Surrogate-model predictions for real and hypothetical materials (not simulated directly):

Formula & Functional & Remark & Result \\
\hline
In0.0625Ga0.9375P0.125Sb0.875/InAs1−xPx (x = 0.125) heterojunction, coherently strained to (110)-oriented GaSb & ML-HSE06 + spin-orbit coupling & this method failed a lab check & conduction-band edge of InAs0.875P0.125 above that of In0.0625Ga0.9375P0.125Sb0.875 -0.70 eV \\
Ge/Al0.6875Ga0.3125P0.875Sb0.125 on Si0.03Ge0.97(001) & ML-HSE06 + spin-orbit coupling & this method failed a lab check & conduction-band edge of Al0.6875Ga0.3125P0.875Sb0.125 above that of Ge -0.21 eV \\
InAs/In0.625Ga0.375As0.5625Sb0.4375 on GaSb(001) & ML-HSE06 + spin-orbit coupling & this method failed a lab check & conduction-band edge of In0.625Ga0.375As0.5625Sb0.4375 above that of InAs 0.29 eV \\
InxAl1−xAs (x = 0.75)/GaAs1−xPx (x = 0.8125) heterojunction, coherently strained to (001)-oriented GaAs & ML-HSE06 + spin-orbit coupling & this method failed a lab check & conduction-band edge of GaAs0.1875P0.8125 above that of In0.75Al0.25As 0.36 eV \\
Al0.3125Ga0.6875As0.8125Sb0.1875/InAs heterojunction, coherently strained to (110)-oriented In0.5Al0.5As & ML-HSE06 + spin-orbit coupling & this method failed a lab check & conduction-band edge of InAs above that of Al0.3125Ga0.6875As0.8125Sb0.1875 -0.51 eV \\
In0.25Al0.1875Ga0.5625P/AlP heterojunction, coherently strained to (001)-oriented Al0.5625Ga0.4375P & ML-HSE06 + spin-orbit coupling & this method failed a lab check & conduction-band edge of AlP above that of In0.25Al0.1875Ga0.5625P -0.42 eV \\
Si1−xGex (x = 0.90625)/Si1−xGex (x = 0.03125) heterojunction, coherently strained to (110)-oriented GaAs & ML-HSE06 + spin-orbit coupling & this method failed a lab check & conduction-band edge of Si0.96875Ge0.03125 above that of Si0.09375Ge0.90625 -0.43 eV \\
AlxGa1−xAs (x = 0.3125)/Hg0.4375Zn0.125Mg0.4375S0.75Te0.25 heterojunction, coherently strained to (001)-oriented GaAs & ML-HSE06 + spin-orbit coupling & this method failed a lab check & conduction-band edge of Hg0.4375Zn0.125Mg0.4375S0.75Te0.25 above that of Al0.3125Ga0.6875As -0.83 eV \\
Hg0.5625Mg0.4375S0.75Te0.25/InAs1−xPx (x = 0.625) heterojunction, coherently strained to (001)-oriented GaAs & ML-HSE06 + spin-orbit coupling & this method failed a lab check & conduction-band edge of InAs0.375P0.625 above that of Hg0.5625Mg0.4375S0.75Te0.25 0.31 eV \\
InxAl1−xP (x = 0.25)/GaAs1−xPx (x = 0.375) heterojunction, coherently strained to (110)-oriented GaP & ML-HSE06 + spin-orbit coupling & this method failed a lab check & conduction-band edge of GaAs0.625P0.375 above that of In0.25Al0.75P 0.47 eV \\
In0.75Ga0.25As0.75Sb0.25/GaAs0.3125Sb0.6875 on InP(001) & ML-HSE06 + spin-orbit coupling & this method failed a lab check & conduction-band edge of GaAs0.3125Sb0.6875 above that of In0.75Ga0.25As0.75Sb0.25 0.61 eV \\
HgxMg1−xS (x = 0.5)/AlP heterojunction, coherently strained to (110)-oriented GaAs & ML-HSE06 + spin-orbit coupling & this method failed a lab check & conduction-band edge of AlP above that of Hg0.5Mg0.5S 0.63 eV \\